formula	theory	remark	result
Ge24S24Se52 glass	ML-r2SCAN+rVV10	a learned potential made the glass	density 3.61 g/cm³
Al0.625Ga0.375As0.375P0.625/Al0.25Ga0.75P on Al0.375Ga0.625As0.75P0.25(110)	ML-HSE06 with spin–orbit coupling	this method failed a lab check	electron barrier from the first layer into the second 0.03 eV